ML-r2SCAN+rVV10 predicts that trigonal Zn3Te8O20F10 (P-3, No. 147) has a widest gap in the phonon density of states of 51 cm^-1.

ML-HSE06 predicts that triclinic K2ErBiPbO6 (P-1, No. 2) has a n of 2.02.

ML-r2SCAN gives orthorhombic SrAc2O4 (Pnma, No. 62) a polaron binding energy E_pol (electron) of 152 meV.

ML-r2SCAN+rVV10 gives tetragonal TaNbPo4 (P-4m2, No. 115) a mean imaginary dielectric constant ε₂ due to interband transitions at wavelengths of 800 to 2500 nm of 15.1.